Values estimated by a neural network for possibly hypothetical materials

[ML-r2SCAN+rVV10] CuGa4AlTe8 (P-42m), at 300 K: percentage contribution of tunneling to thermal conductivity = 2